Calculated results with some random noise added

Crystal; Symmetry; System; Functional; Long-range migration barrier (along [1 0 0]) [eV]
ZrO2; P21/c; migration of interstitial Hf, monoclinic, charge +4; approximate r2SCAN; 2.23